Within ML-r²SCAN, Hf<sub>4</sub>Ge<sub>2</sub>N (space group Fd-3m, No. 227) is found to have a universal anisotropy index A^U of 0.259. Ba<sub>2</sub>Ag<sub>4</sub>Sn<sub>3</sub>Al intermetallic (space group P-4m2, No. 115) was studied in ML-r²SCAN, where its universal anisotropy index A^U equals 0.32. Within ML-r²SCAN, CaMg<sub>5</sub>Zn<sub>5</sub>NiO<sub>12</sub> (space group Cc, No. 9) is found to have a universal anisotropy index A^U of 0.51. Within ML-r²SCAN, Nb<sub>6</sub>FeS<sub>2</sub> (niobium iron sulfide) (space group P-62m, No. 189) is found to have a universal anisotropy index A^U of 0.129. DyHf<sub>2</sub>CdNi<sub>6</sub> intermetallic (space group I4<sub>1</sub>md, No. 109) was studied in ML-r²SCAN, where its universal anisotropy index A^U equals 0.38. Fe<sub>5</sub>P<sub>3</sub> (iron phosphide) (space group P6<sub>3</sub>/mcm, No. 193) was studied in ML-r²SCAN+rVV10, where its universal anisotropy index A^U equals 0.39. Within ML-r²SCAN, BaRaSr<sub>4</sub>Os<sub>2</sub>O<sub>10</sub> (space group Immm, No. 71) is found to have a universal anisotropy index A^U of 0.57. InSbTe<sub>3</sub> (space group R-3, No. 148) was studied in ML-r²SCAN+rVV10, where its universal anisotropy index A^U equals 2.71. C24H32AgN4O14S2 (space group P-1, triclinic) was studied in ML-r²SCAN+rVV10, where its universal anisotropy index A^U equals 5.3. Within ML-r²SCAN, Pd<sub>4</sub>FZn<sub>5</sub> (space group P4/mmm, No. 123) is found to have a universal anisotropy index A^U of 2.16. Within ML-r²SCAN, Tb<sub>6</sub>Y<sub>5</sub>Ag<sub>4</sub>Ir<sub>16</sub>Ru<sub>9</sub> (space group I-42m, No. 121) is found to have a universal anisotropy index A^U of 0.29. Within ML-r²SCAN, BaMgGeS<sub>4</sub> (space group P2<sub>1</sub>/m, No. 11) is found to have a universal anisotropy index A^U of 1.50. Within ML-r²SCAN, Ca<sub>2</sub>Ir<sub>2</sub>Pt intermetallic (space group Immm, No. 71) is found to have a universal anisotropy index A^U of 1.55. InSi (indium silicide) (space group P6<sub>3</sub>/mmc, No. 194) was studied in ML-r²SCAN, where its universal anisotropy index A^U equals 1.25. SrPbSe<sub>2</sub> (strontium lead selenide) (space group P4/mmm, No. 123) was studied in ML-r²SCAN, where its universal anisotropy index A^U equals 1.25. Within ML-r²SCAN, Sc<sub>8</sub>SiS<sub>4</sub> (space group R-3m, No. 166) is found to have a universal anisotropy index A^U of 0.81. Within ML-r²SCAN, Sc<sub>16</sub>MnAl<sub>47</sub> intermetallic (space group I4/mmm, No. 139) is found to have a universal anisotropy index A^U of 0.046. Within ML-r²SCAN, HfTa<sub>6</sub>P<sub>4</sub> (hafnium tantalum phosphide) (space group P-6m2, No. 187) is found to have a universal anisotropy index A^U of 0.53. YAgGa (space group P-6m2) was studied in ML-r²SCAN, where its universal anisotropy index A^U equals 0.37. Within ML-r²SCAN, YMg<sub>3</sub>Pd<sub>4</sub> intermetallic (space group P4/mmm, No. 123) is found to have a universal anisotropy index A^U of 2.16. Tl<sub>2</sub>O<sub>3</sub> (thallic oxide) (space group R-3c, No. 167) was studied in ML-r²SCAN, where its universal anisotropy index A^U equals 0.32. Ti7FeNi7F45 (space group I4/mcm) was studied in ML-r²SCAN, where its universal anisotropy index A^U equals 0.69. Within ML-r²SCAN, YAl<sub>2</sub>Ge<sub>2</sub> (yttrium aluminum germanide) (space group P-3m1, No. 164) is found to have a universal anisotropy index A^U of 0.74. BaMgZn<sub>2</sub>Y<sub>2</sub> intermetallic (space group P-3m1, No. 164) was studied in ML-r²SCAN, where its universal anisotropy index A^U equals 0.91.